## ZnSrAsF in P4/nmm, tetragonal, magnesium on the strontium site
ML-hybrid DFT (HSE06) results
remark: further charges may be stable
E<sub>CBM</sub> - E(0/-): 0.01 eV

## BaF<sub>2</sub> (barium difluoride) in Pnma, orthorhombic, yttrium on the barium site
ML-r²SCAN with HSE06 band edges results
remark: further charges may be stable
E<sub>CBM</sub> - E(0/-): 0.74 eV

## BaBiBS4 in C2/m, Cr on Bi's site
ML-r²SCAN with HSE06 band edges results
remark: further charges may be stable
E<sub>CBM</sub> - E(0/-): 1.24 eV

## SiAs<sub>2</sub> (silicon diarsenide) in Pbam, orthorhombic, carbon on the arsenic site
ML-DD-RSH-CAM results
remark: further charges may be stable
E<sub>CBM</sub> - E(0/-): 1.25 eV

## Sc2SrSiAs4 in I-4, C on As's site
ML-DD-RSH-CAM results
remark: further charges may be stable
E<sub>CBM</sub> - E(0/-): 1.16 eV

## ordered Sr<sub>0.5</sub>Ca<sub>0.5</sub>P in P-62m, hexagonal, carbon on the phosphorus site
ML-r²SCAN+rVV10 with HSE06 band edges results
remark: further charges may be stable
E<sub>CBM</sub> - E(0/-): 0.17 eV

## YMoO<sub>4</sub> (yttrium molybdenum oxide) in C2/c, monoclinic, molybdenum self-interstitial
ML-r²SCAN with HSE06 band edges results
remark: further charges may be stable
E<sub>CBM</sub> - E(0/-): 0.32 eV

## Ga<sub>2</sub>MgTe<sub>2</sub>S<sub>2</sub> in P-3m1, trigonal, sulfur-on-gallium antisite
ML-r²SCAN+rVV10 with HSE06 band edges results
remark: further charges may be stable
E<sub>CBM</sub> - E(0/-): 1.05 eV

## AlP (aluminum monophosphide) in F-43m, cubic, oxygen on the phosphorus site
ML-r²SCAN with HSE06 band edges results
remark: further charges may be stable
E<sub>CBM</sub> - E(0/-): 0.22 eV

## ordered AgGaTe<sub>1.5</sub>Se<sub>0.5</sub> in C2, monoclinic, missing selenium atom
ML-hybrid DFT (HSE06) results
remark: further charges may be stable
E<sub>CBM</sub> - E(0/-): 0.48 eV

## GaS (gallium monosulfide) in R-3m, rhombohedral, arsenic on the sulfur site
ML-r²SCAN+rVV10 with HSE06 band edges results
remark: further charges may be stable
E<sub>CBM</sub> - E(0/-): 1.96 eV

## In<sub>5</sub>As<sub>3</sub>Te<sub>3</sub> in Pmm2, orthorhombic, arsenic-on-indium antisite
ML-hybrid DFT (HSE06) results
remark: further charges may be stable
E<sub>CBM</sub> - E(0/-): 0.01 eV